{"compound": "nickel selenide (Ni3Se2)", "space_group": "C2/c", "method": "ML-HSE06 hybrid DFT", "estimated band gap [eV]": 0.00}